Zr3NbIr4 [R-3m] by ML-r2SCAN meta-GGA -> rms electron group velocity at EF 4.3 ×10⁵ m/s